Learned estimates of DFT results for known or invented materials (not first-principles results):

When Cu on Mg's site in MgS (Fm-3m) is calculated with ML-HSE06 (remark: further charges may be stable), the transition level above valence band (0/-1) is 1.5 eV. When N on O's site in BaO (Fm-3m) is calculated with ML-HSE06 (remark: further charges may be stable), the transition level above valence band (0/-1) is 2.2 eV. When a Zr dopant on an Al site (Zr_Al) in tetragonal Ag1 Al1 Cd2 S4 (I-42m, #121) is calculated with ML-HSE06 (remark: further charges may be stable), the transition level above valence band (0/-1) is 2.7 eV. When an As dopant on a Se site (As_Se) in orthorhombic Ag3 P1 Se4 (Pmn2_1, #31) is calculated with ML-r2SCAN with HSE06 band edges (remark: further charges may be stable), the transition level above valence band (0/-1) is 0.6 eV.